Neural-network predictions for materials that may not exist (not calculations):

Q: What does ML-r²SCAN give for ordered Al2CSe0.5S0.5 (space group #82) (300 K)?
A: The frequency ω at which the normalized cumulative κL reaches 90% is 210 cm^-1.

Task: estimate the ML-r²SCAN+rVV10 result for Sr2BiAlS5 (space group #2) (300 K).
Answer: frequency ω at which the normalized cumulative κL reaches 90% 134 cm^-1

Task: estimate the ML-r²SCAN result for ordered Cd0.25Mg0.75O (space group #31) (300 K).
Answer: frequency ω at which the normalized cumulative κL reaches 90% 215 cm^-1

Task: estimate the ML-r²SCAN result for HoO(NO3) (space group #39) (300 K).
Answer: frequency ω at which the normalized cumulative κL reaches 90% 327 cm^-1

Q: What does ML-r²SCAN+U give for AgNi2AsO6 (space group #146) (300 K)?
A: The frequency ω at which the normalized cumulative κL reaches 90% is 148 cm^-1.

Q: What does ML-r²SCAN+rVV10 give for BaCaMgP2 (space group #36) (300 K)?
A: The frequency ω at which the normalized cumulative κL reaches 90% is 174 cm^-1.

Q: What does ML-r²SCAN give for Ta2Co2InSb (space group I-42d) (at 300 K)?
A: The frequency ω at which the normalized cumulative κL reaches 90% is 149 cm^-1.

Task: estimate the ML-r²SCAN+rVV10 result for Cu2CdSiSe4 (space group #121) (300 K).
Answer: frequency ω at which the normalized cumulative κL reaches 90% 60.9 cm^-1